Formula & Symmetry & Theory & Shear modulus [GPa] \\
\hline
Ag$_{2}$Ni$_{10}$O$_{21}$SiTe$_{4}$ & C2/c, #15 & ML-DFT-r2SCAN & 45.1 \\